trigonal MgBe2N2(10-11)/cubic ZnS(100)
functional: ML-r2SCAN+rVV10 with HSE06 band edges
valence offset (film less substrate): 0.54 eV

tetragonal Sr3Ti2O7(001)/trigonal MgBe2N2(0001)
functional: ML-r2SCAN+rVV10 with HSE06 band edges
valence offset (film less substrate): -1.89 eV

monoclinic V2O5(001)/cubic PbS(100), coincidence cell 2
functional: ML-r2SCAN+rVV10 with HSE06 band edges
valence offset (film less substrate): -2.54 eV

P4/nmm Ba2OTe(001) on I-42d CuGaS2(110)
functional: ML-r2SCAN+rVV10 with HSE06 band edges
valence offset (film less substrate): 0.16 eV

trigonal GaPO4(0001)/cubic Sc2O3(100), coincidence cell 2
functional: ML-r2SCAN+rVV10 with HSE06 band edges
valence offset (film less substrate): -1.11 eV

cubic KCl(100)/tetragonal AlInP2(001) [zincblende (100)], coincidence cell 3
functional: ML-r2SCAN+rVV10 with HSE06 band edges
valence offset (film less substrate): -3.15 eV

rhombohedral CdCl2(0001)/hexagonal MgTe(10-10)
functional: ML-r2SCAN+rVV10 with HSE06 band edges
valence offset (film less substrate): -2.94 eV

monoclinic Ta2O5(100)/TiO2(112) [I41/amd]
functional: ML-r2SCAN+rVV10 with HSE06 band edges
valence offset (film less substrate): -0.06 eV

hexagonal MgTe(10-10)/cubic BeS(111)A, coincidence cell 2
functional: ML-r2SCAN+rVV10 with HSE06 band edges
valence offset (film less substrate): 1.02 eV

orthorhombic SrCaSi(001)/cubic TiNiSn(110)
functional: ML-r2SCAN+rVV10 with HSE06 band edges
valence offset (film less substrate): 0.07 eV

orthorhombic Ag2BaSnSe4(001)/orthorhombic Sb2S3(100)
functional: ML-r2SCAN+rVV10 with HSE06 band edges
valence offset (film less substrate): 1.15 eV

tetragonal SrTiN2(001)/hexagonal MoS2(0001)
functional: ML-r2SCAN+rVV10 with HSE06 band edges
valence offset (film less substrate): 0.77 eV

Fm-3m NaCl(100) on P-3m1 MgBr2(0001)
functional: ML-r2SCAN+rVV10 with HSE06 band edges
valence offset (film less substrate): 0.33 eV

cubic Si(100)/hexagonal CuAlO2(10-10)
functional: ML-r2SCAN+rVV10 with HSE06 band edges
valence offset (film less substrate): 1.58 eV

tetragonal Pb2ZrTiO6(110) [perovskite (100)]/zinc-blende ZnTe(110)
functional: ML-r2SCAN+rVV10 with HSE06 band edges
valence offset (film less substrate): -1.59 eV

F-43m YNiSb(110) on Fm-3m KF(100)
functional: ML-r2SCAN+rVV10 with HSE06 band edges
valence offset (film less substrate): 6.91 eV